Output of a DFT surrogate for known or invented materials (not first-principles results)

According to ML-r2SCAN with HSE06's shift, a-Si17.2Ba14.9Ti6.1O61.7 (remark: a learned potential made the glass; this method failed a lab check) has an estimated band gap energy by the Tauc method of 4.64 eV.